amorphous Fe49B35Y16
functional: ML-DFT-r2SCAN
remark: a learned potential made the glass
formation energy: -0.06 eV/atom

amorphous Fe0.69N0.31 (density 2.742 g/cm³)
functional: ML-r2SCAN+rVV10
remark: a learned potential made the glass
formation energy: 0.20 eV/atom

amorphous Ti0.86Nb0.11Pb0.03Ox
functional: ML-r2SCAN+rVV10
remark: a learned potential made the glass
formation energy: -3.20 eV/atom

amorphous Hf0.58Sr0.22La0.2Ox
functional: ML-r2SCAN+rVV10
remark: a learned potential made the glass
formation energy: -3.67 eV/atom

amorphous Ag0.51Se0.49
functional: ML-r2SCAN+rVV10
remark: a learned potential made the glass
formation energy: -0.02 eV/atom

amorphous titanium silicon oxynitride (Ti0.69Si0.31O0.633N0.911)
functional: ML-r2SCAN+rVV10
remark: a learned potential made the glass
formation energy: -2.09 eV/atom

amorphous Sb48Ge9Se43
functional: ML-r2SCAN+rVV10
remark: a learned potential made the glass
formation energy: -0.08 eV/atom

amorphous B0.47Ni0.43Nb0.1
functional: ML-DFT-r2SCAN
remark: a learned potential made the glass
formation energy: -0.19 eV/atom

amorphous Ca0.37Si0.32Ta0.31Ox
functional: ML-r2SCAN+rVV10
remark: a learned potential made the glass
formation energy: -3.15 eV/atom

amorphous Sb0.38Pb0.32Te0.3
functional: ML-r2SCAN+rVV10
remark: a learned potential made the glass
formation energy: -0.09 eV/atom

amorphous As0.46S0.3Sb0.24
functional: ML-r2SCAN+rVV10
remark: a learned potential made the glass
formation energy: 0.00 eV/atom

amorphous C69H15Si16 at 2.353 g/cm³
functional: ML-r2SCAN+rVV10
remark: a learned potential made the glass
formation energy: 0.41 eV/atom

amorphous Zr68P24N8 oxide
functional: ML-r2SCAN+rVV10
remark: a learned potential made the glass
formation energy: -3.25 eV/atom

amorphous Co0.5Cr0.21B0.16Al0.13
functional: ML-DFT-r2SCAN
remark: a learned potential made the glass
formation energy: 0.04 eV/atom

amorphous Te0.81P0.19
functional: ML-r2SCAN+rVV10
remark: a learned potential made the glass
formation energy: 0.16 eV/atom

amorphous W0.67Zr0.27Co0.06
functional: ML-DFT-r2SCAN
remark: a learned potential made the glass
formation energy: 0.31 eV/atom

amorphous Te0.42Bi0.39Ta0.19Ox
functional: ML-r2SCAN+rVV10
remark: a learned potential made the glass
formation energy: -1.65 eV/atom

amorphous silicon-boron-nitrogen (53 at.% Si, 22 at.% B and 25 at.% N, density 2.664 g/cm³)
functional: ML-r2SCAN+rVV10
remark: a learned potential made the glass
formation energy: -0.23 eV/atom

amorphous In13Ti6Sb72Te9
functional: ML-r2SCAN+rVV10
remark: a learned potential made the glass
formation energy: 0.00 eV/atom

amorphous Fe0.57B0.28Co0.15
functional: ML-DFT-r2SCAN
remark: a learned potential made the glass
formation energy: -0.02 eV/atom

amorphous Se0.43Sb0.3Te0.23S0.04
functional: ML-r2SCAN+rVV10
remark: a learned potential made the glass
formation energy: -0.08 eV/atom

amorphous Ge41Te34Se25
functional: ML-r2SCAN+rVV10
remark: a learned potential made the glass
formation energy: -0.03 eV/atom

amorphous Zr0.58Al0.39Ti0.03Ox
functional: ML-r2SCAN+rVV10
remark: a learned potential made the glass
formation energy: -3.50 eV/atom

amorphous Si65Ti13Al12Ca10 oxide
functional: ML-r2SCAN+rVV10
remark: a learned potential made the glass
formation energy: -3.08 eV/atom

amorphous Si0.61Al0.31Ca0.08Ox
functional: ML-r2SCAN+rVV10
remark: a learned potential made the glass
formation energy: -3.06 eV/atom

amorphous cobalt-selenium (25 at.% Co and 75 at.% Se)
functional: ML-r2SCAN+rVV10
remark: a learned potential made the glass
formation energy: -0.21 eV/atom

amorphous Ni0.48Fe0.29Ta0.14Hf0.09
functional: ML-DFT-r2SCAN
remark: a learned potential made the glass
formation energy: -0.07 eV/atom

amorphous silicon aluminum lithium oxynitride (Si0.64Al0.26Li0.1O1.294N0.284)
functional: ML-r2SCAN+rVV10
remark: a learned potential made the glass
formation energy: -2.60 eV/atom

amorphous Nb0.83Ti0.17Ox
functional: ML-r2SCAN+rVV10
remark: a learned potential made the glass
formation energy: -2.91 eV/atom

amorphous Zn0.56Zr0.44Ox
functional: ML-r2SCAN+rVV10
remark: a learned potential made the glass
formation energy: -2.69 eV/atom

amorphous Zn0.73Al0.2In0.07Ox
functional: ML-r2SCAN+rVV10
remark: a learned potential made the glass
formation energy: -1.94 eV/atom

amorphous Ga93Si7 oxide
functional: ML-r2SCAN+rVV10
remark: a learned potential made the glass
formation energy: -2.08 eV/atom